These calculated values have been blurred a little, so none is exact.

The approximate HSE06 prediction for the (0/1−) acceptor level below the conduction band of a defect pair of oxygen-site fluorine and scandium-site aluminum in cubic Sc2O3 (#206) is about 0.55 eV.
Property: (1−/2−) double acceptor level below the conduction band; system: Li on Ga's site next to Zn on Ga's site in beta-Ga2O3 (C2/m); approximate HSE06 value: 2.18 eV.
According to approximate HSE06, the (5+/3+) transition level below the conduction band for a defect pair of oxygen-site nitrogen and oxygen-site fluorine in hexagonal La2O3 (#164) (remark: the host may rearrange around F_O–N_O(+5); F_O–N_O(+5) may not be converged; F_O–N_O(+3) has rearranged away from the named sites; the host may rearrange around F_O–N_O(+3)) equals about 3.69 eV.
The predicted (3+/2+) triple donor level below the conduction band for a defect pair of a vacancy on the oxygen sublattice and yttrium-site silicon in cubic Y2O3, using approximate HSE06, is 2.2 eV.
We report the approximate HSE06 (0/1−) acceptor level below the conduction band for Ga on Si's site next to Hf on Si's site in α-quartz SiO2 (P3221) (remark: Ga_Si–Hf_Si(0) has rearranged away from the named sites; Ga_Si–Hf_Si(-1) is lower with its parts further apart) as about 5.3 eV.
The approximate HSE06 value of the (2+/1+) double donor level below the conduction band for W on Hf's site in HfZrO4 (Pc, an ordered alloy) is about 2.2 eV.
Within the approximate HSE06 approximation, the (0/1−) acceptor level below the conduction band for a defect pair of a vacancy on the oxygen sublattice and hafnium-site aluminum in m-HfO2 takes the value about 1.03 eV.
The donor ionization energy (1+/0) for a defect pair of gallium-site lithium and gallium-site calcium in β-Ga2O3 (#12) (remark: the host may rearrange around Ca_Ga–Li_Ga(+1)), according to approximate HSE06, is 3.58 eV.
If you need the (0/1−) acceptor level below the conduction band for a defect pair of a vacancy on the silicon sublattice and carbon-site boron in 3C-SiC (#216) (remark: B_C–v_Si(0) can rearrange into a lower defect; B_C–v_Si(-1) can rearrange into a lower defect), approximate HSE06 gives 1.63 eV.
Q: What is the approximate HSE06 (0/1−) acceptor level below the conduction band for a defect pair of a vacancy on the oxygen sublattice and oxygen-site fluorine in baddeleyite-type HfO2? A: 0.8 eV.
As for a defect pair of a vacancy on the silicon sublattice and silicon-site phosphorus in alpha-quartz SiO2 (remark: P_Si–v_Si(+1) may not be converged), the donor ionization energy (1+/0) with approximate HSE06 comes out at about 5.3 eV.
In approximate HSE06, the donor ionization energy (1+/0) associated with a defect pair of a vacancy on the aluminum sublattice and aluminum-site calcium in wurtzite AlN (remark: Ca_Al–v_Al(+1) can rearrange into a lower defect; the host may rearrange around Ca_Al–v_Al(+1); the host may rearrange around Ca_Al–v_Al(0); Ca_Al–v_Al can rearrange into a lower defect) is 4.55 eV.
Within approximate HSE06, the (0/1−) acceptor level below the conduction band for a defect pair of silicon-site magnesium and silicon-site aluminum in quartz (SiO2) (#154) (remark: the host may rearrange around Al_Si–Mg_Si(0)) comes to 5.60 eV.
Method: approximate HSE06; property: donor ionization energy (1+/0); structure: P on S's site next to a vacancy of Mo in 2H-MoS2 (P63/mmc) (remark: P_S–v_Mo(+1) can rearrange into a lower defect; P_S–v_Mo(0) can rearrange into a lower defect; P_S–v_Mo can rearrange into a lower defect; at or just beyond a band edge in HSE06); value: about 1.99 eV.
The predicted (1+/1−) transition level below the conduction band for C on O's site next to interstitial Li in β-Ga2O3 (C2/m), using approximate HSE06, is about 0.80 eV.
For Mg on Hf's site next to Ta on Hf's site in HfO2 (Pca21) (remark: the host may rearrange around Mg_Hf–Ta_Hf(+1)), the (1+/1−) transition level below the conduction band expected from approximate HSE06 is 5.07 eV.
This section concerns a defect pair of carbon-site chlorine and silicon-site aluminum in 4H-SiC, whose (1−/2−) double acceptor level below the conduction band in approximate HSE06 is about 0.0 eV.
Question: For a defect pair of oxygen-site nitrogen and zirconium-site lanthanum in zircon-type ZrSiO4 (remark: La_Zr–N_O(+3) may not be converged; the host may rearrange around La_Zr–N_O(+3)), what is the (3+/1+) transition level below the conduction band in approximate HSE06? Answer: about 5.26 eV.
